Approximate values: calculated results with some random noise added.

Next is Sn dissolved in Pt at 700 K, where approximate r²SCAN puts the strongest segregation energy at -0.46 eV.
The change in the band-edge discontinuities (silicon minus Si0.75Ge0.25) that approximate r²SCAN assigns to Pb in place of Ge or Si at the interface of Si on Si0.75Ge0.25(001) (1.66×10¹⁴ per cm²) (remark: the alloy is an ordered stand-in) is 0.01 eV.
For Cl (interstitial) at the boundary between the Si0.5Ge0.5 layer and the underlying Si(111) (1.95 x 10^14 cm^-2) (remark: the alloy is an ordered stand-in), the energy change on moving the impurity from bulk silicon to the interface at the approximate r²SCAN level of theory is -0.24 eV.
In approximate HSE, the acceptor ionization energy (0/-) associated with an Al_Zr center in ZrHfO4 (Pc, ordered alloy) is 0.94 eV.
When an In2Se3-oct/HfS3 heterobilayer is treated with approximate r2SCAN+rVV10 with HSE06 band edges, the conduction-band offset (top layer minus the bottom layer) is about -0.59 eV.
The approximate r2SCAN+rVV10 with HSE06 band edges prediction for the valence-band offset (bottom layer minus the top layer) of HfSeS on PdS2 (remark: this method failed a lab check: barrier for holes) is -0.1 eV.
